Neural-network predictions for known or invented materials (not calculations):

When CuZn₂SbSe₄ [I4̄, tetragonal] is calculated with ML-DD-r2SCANH with spin-orbit coupling, the DD-r2SCANH minimum direct gap minus fundamental gap is 0.230 eV.
We ran ML-DD-r2SCANH with spin-orbit coupling on Mg5Si3(CN2)2N6 [R-3m] and found that its DD-r2SCANH minimum direct gap minus fundamental gap is 0.166 eV.
When Mg2TlYO5 [Imma] is calculated with ML-DD-r2SCANH with spin-orbit coupling, the DD-r2SCANH minimum direct gap minus fundamental gap is 0.069 eV.
When mercury(I) tellurite [Pma2, orthorhombic] is calculated with ML-DD-r2SCANH with spin-orbit coupling, the DD-r2SCANH minimum direct gap minus fundamental gap is 0.191 eV.
When MnSc2Se4 [Fd-3m] is calculated with ML-DD-r2SCANH with spin-orbit coupling, the DD-r2SCANH minimum direct gap minus fundamental gap is 0.006 eV.
We ran ML-DD-r2SCANH with spin-orbit coupling on AcP₃O₉ [C222₁, orthorhombic] and found that its DD-r2SCANH minimum direct gap minus fundamental gap is 0.041 eV.
We ran ML-DD-r2SCANH with spin-orbit coupling on CuFeRh₄Se₈ [F4̄3m, cubic] and found that its DD-r2SCANH minimum direct gap minus fundamental gap is 0.086 eV.
When Rb₂Si₁₀H₁₆C₁₂O₂₇ [P1̄, triclinic] is calculated with ML-DD-r2SCANH with spin-orbit coupling, the DD-r2SCANH minimum direct gap minus fundamental gap is 0.019 eV.
When TbSc(AlO3)2 [Fm-3] is calculated with ML-DD-r2SCANH (remark: 4f levels left out), the DD-r2SCANH minimum direct gap minus fundamental gap is 0.036 eV.
When Zn₂Se₃O₈ [C2/c, monoclinic] is calculated with ML-DD-r2SCANH with spin-orbit coupling, the DD-r2SCANH minimum direct gap minus fundamental gap is 0.043 eV.
When KTaS₂ [R3m, rhombohedral] is calculated with ML-DD-r2SCANH with spin-orbit coupling, the DD-r2SCANH minimum direct gap minus fundamental gap is 0.410 eV.
We ran ML-DD-r2SCANH with spin-orbit coupling on CsAg₂LuS₃ [Pnma, orthorhombic] and found that its DD-r2SCANH minimum direct gap minus fundamental gap is 0.027 eV.